Estimates, from a fitted model

For each compound: ML-estimated bulk modulus B [GPa]; ML-estimated modulus of elasticity [GPa]; ML-estimated melting temperature [kelvins]; ML-estimated mean atomic volume [Å³]; ML-estimated modulus of rigidity [GPa]
Cs1.37V0.63Co0.93H6 = 21, 27.5, 730, 14.18, 11
Ir₂Ce₂O₇ = 200, 187, 1900, 12.47, 70
Ag₄BaAs₂ = 57, 59, 1200, 21.8, 23
Lu₆ErH₃O₁₂ = 130, 166, 1900, 11.80, 65
K₈BiNa₃O₇ = 34, 41.3, 950, 19.86, 16
Ge₃Pt₂N₇ = 120, 188, 1300, 12.45, 78
FePdO₂ = 180, 182, 1700, 11.30, 70
ScTi4Co3O13 = 190, 222, 1800, 10.44, 80
KSi₂Se₄ = 17, 23.3, 860, 27.8, 9
Sc₃LiFe₈ = 120, 139, 1400, 14.03, 55
CoCeGe₅ = 100, 134, 1200, 18.49, 52
Ce₀.₇Yb₀.₃C₂ = 80, 97, 2100, 15.33, 39
Ag₄Y₂S₅ = 62, 63, 1300, 21.4, 24
Ba₀.₈₂Ca₀.₁₈S = 49, 69, 2100, 30.6, 28
Rb₂SeBr₆ = 16, 19.9, 880, 32.4, 7.7
Cs₂NiC₂O₆ = 33, 41.5, 1000, 16.82, 16
BrDyO₄Te = 65, 73, 1400, 17.71, 28
LiP2Pb3O9 = 58, 74, 1200, 13.76, 30
Te₀.₂₉₄Mn₀.₆₈₆Mg₀.₀₁Ca₀.₀₁CO₃ = 74, 80, 1100, 11.86, 32
Ir₂CoO₆ = 260, 227, 1600, 10.43, 80
AgCrS₅Se = 31, 40.7, 800, 20.9, 16
W₃N = 360, 361, 2600, 12.91, 140
Ba6Cu3N5 = 48, 51, 1200, 23.3, 19
ErSbO4 = 160, 181, 2000, 12.51, 71
Ta₀.₀₉₆Nb₀.₉₀₄ = 170, 98, 2600, 18.07, 39
Ga₂TmN₂ = 150, 224, 1900, 13.33, 90
La₂B₃HO₈ = 110, 117, 1500, 11.19, 45
SnNi₂C = 160, 157, 1200, 12.39, 59
YbRbF₄ = 49, 66, 1300, 16.49, 25
Ta₆Co₇ = 250, 270, 1900, 13.79, 100
SnC = 140, 226, 1400, 15.80, 100
CsMn₀.₉Cd₀.₁F₄ = 27, 33.4, 900, 17.40, 13